{"compound": "Mg6Ir5Zn", "space_group": "Cmmm", "method": "ML-r2SCAN", "B0 [GPa]": 137}
{"compound": "Cr1 Fe1 Mn2 O6", "space_group": "P-6", "method": "ML-r2SCAN+U", "predicted energy gap [eV]": 0.7}
{"compound": "CuAu7", "space_group": "I4/mmm", "system": "(107) surface", "method": "ML-r2SCAN", "E_surf [J/m2]": 1.0}
{"compound": "BaSrFeMo2F14", "space_group": "C2221", "method": "ML-HSE06", "predicted energy gap [eV]": 2.1}
{"compound": "scandium(III) sulfide (Sc2S3)", "space_group": "Fddd", "system": "point defect F_{S}", "method": "ML-HSE06", "remark": "further charges may be stable", "trap level Et − Ev (0/−1) [eV]": 2.3}
{"compound": "GaSSe4", "space_group": "I-42m", "system": "(213) surface", "method": "ML-r2SCAN+rVV10", "E_surf [J/m2]": 0.2}
{"compound": "Ac4 F7 N5 Ta2", "space_group": "P1", "method": "ML-r2SCAN", "B0 [GPa]": 118}
{"compound": "(130)-oriented As7 H3 O14 Ta2 surface", "space_group": "C2/c", "method": "ML-r2SCAN", "E_surf [J/m2]": 0.2}